{"compound": "Na2S2O7", "space_group": "P-1", "method": "ML-HSE06", "birefringence Δn": 0.024}
{"compound": "SnH5Cr2PO3", "space_group": "Cc", "method": "ML-HSE06", "birefringence Δn": 0.132}
{"compound": "Sr2SnSb2Se2S5", "space_group": "C2/m", "method": "ML-PBEsol+U, on the structure from r²SCAN+rVV10, of the electrons alone, at long wavelengths", "birefringence Δn": 0.706}
{"compound": "Tm2O3", "space_group": "R-3c", "method": "ML-r²SCANh, of the electrons alone, at long wavelengths", "birefringence Δn": 0.043}